Machine-learning estimates, not calculations

Task: estimate the ML-DFT-HSE06 result for the complex formed by manganese on the gallium site and nickel on the gallium site (Mn_Ga–Ni_Ga) in GaN.
Answer: E_b (neutral pair from neutral constituents, energy cost of separating the pair) 0.56 eV

Q: What does ML-DFT-HSE06 give for Be on W's site next to Y on W's site in 2H-WS2 (P63/mmc)?
A: The E_b (Be_W (q = 0) + Y_W (q = 0) -> (Be_W-Y_W) (q = 0), energy cost of separating the pair) is 1.65 eV.

Task: estimate the ML-estimated DFT-HSE06 result for B on Al's site next to Sn on Al's site in theta-Al2O3 (C2/m).
Answer: E_b (E_F at the CBM, energy cost of separating the pair) 0.67 eV

Task: estimate the ML-predicted DFT-HSE06 result for the complex formed by an oxygen-site vacancy and interstitial hydrogen (V_O–Hᵢ) in low quartz (SiO₂).
Answer: E_b (V_O (q = 0) + Hᵢ (q = -1) -> (V_O-Hᵢ) (q = -1), energy cost of separating the pair) 0.18 eV